Tb3Si2Te8I (C2/c), (001) surface, from the bulk band edges by ML-r2SCAN meta-GGA (remark: 4f levels left out) -> ionization energy 5.8 eV
CuBaSi2P3(10-2) (P2_1/m, No. 11), from the bulk band edges by ML-r2SCAN meta-GGA -> ionization energy 4.0 eV
scheelite-type ZnSrF4(112), from the bulk band edges by ML-r2SCAN meta-GGA -> ionization energy 8.9 eV
Na2CuC2O6(111) (P2_1/c, No. 14), from the bulk band edges by ML-HSE06 hybrid DFT -> ionization energy 6.9 eV